## ZnAl2Se4 (Fd-3m), Al on Zn's site
ML-r²SCAN with HSE06 band edges results
remark: further charges may be stable
trap level Et − Ev (+1/0): 2.4 eV

## Nb2CS2/ML BiOI
ML-r²SCAN+rVV10 with HSE06 band edges results
remark: this method failed a lab check
electron Schottky barrier: 0.9 eV